formula	symmetry	functional	result
Mn2GaSi	P312	ML-DFT (r2SCAN)	Drude plasma energy ħΩ_p 2.74 eV
triclinic Au4BaCa2	P-1	ML-DFT (r2SCAN)	Drude plasma energy ħΩ_p 3.17 eV
tetragonal SbSe2Tl	P4/mmm	ML-r2SCAN+rVV10, from the Fermi surface	mean intraband plasma frequency 3.48 eV
monoclinic CoGe4Ni4Ti2	C2/m	ML-DFT (r2SCAN)	Drude plasma energy ħΩ_p 2.00 eV
monoclinic AsBi3In12Te4	P21/m	ML-r2SCAN+rVV10	Drude plasma energy ħΩ_p 1.55 eV
trigonal Co12Ga3La2Si3Y4	P-3m1	ML-DFT (r2SCAN)	Drude plasma energy ħΩ_p 2.07 eV
orthorhombic Ca4In3Si	Pmm2	ML-DFT (r2SCAN)	r2SCAN plasma frequency 2.83 eV
orthorhombic Ge4Ni4Y3	Immm	ML-DFT (r2SCAN)	Drude plasma energy ħΩ_p 3.30 eV
orthorhombic AsBLaRh3	Cmcm	ML-DFT (r2SCAN)	Drude plasma energy ħΩ_p 2.23 eV
monoclinic Mg2O6SrTc	P21/c	ML-DFT (r2SCAN)	Drude plasma energy ħΩ_p 0.34 eV
monoclinic Ag8Cu7Mg16Pd	Pm	ML-DFT (r2SCAN)	Drude plasma energy ħΩ_p 6.79 eV
La5ScZn6	Cmmm	ML-DFT (r2SCAN)	Drude plasma energy ħΩ_p 3.19 eV
Y15Zn9Cu2Pt	P4/mmm	ML-DFT (r2SCAN)	Drude plasma energy ħΩ_p 2.75 eV
Ga3Ge4	P6/mmm	ML-DFT (r2SCAN)	Drude plasma energy ħΩ_p 7.98 eV
trigonal AgBaLi2	P-3m1	ML-r2SCAN, from the Fermi surface	mean intraband plasma frequency 3.52 eV
tetragonal AlGe3Ni12	P4/mmm	ML-DFT (r2SCAN)	Drude plasma energy ħΩ_p 1.90 eV
tetragonal Si2Ti5V	I4/mmm	ML-DFT (r2SCAN)	Drude plasma energy ħΩ_p 2.73 eV
monoclinic Au2Ga4Pd3TaV2	P21/m	ML-DFT (r2SCAN)	Drude plasma energy ħΩ_p 2.56 eV
orthorhombic BCCl4Cs2La3	Pmm2	ML-r2SCAN, from the Fermi surface	mean intraband plasma frequency 1.57 eV
Ta6RhCr	I4/mmm	ML-DFT (r2SCAN)	Drude plasma energy ħΩ_p 4.91 eV
BiMn6O8(PO4)	F-43m	ML-r2SCAN+U	Drude plasma energy ħΩ_p 1.14 eV
Y3Ru2Hg	P4/mmm	ML-r2SCAN+rVV10	Drude plasma energy ħΩ_p 4.68 eV
triclinic Au8Mg9Ni5	P1	ML-DFT (r2SCAN)	Drude plasma energy ħΩ_p 4.46 eV
trigonal Au2Ba5In4Rh2Sc8	P-3m1	ML-DFT (r2SCAN)	Drude plasma energy ħΩ_p 1.73 eV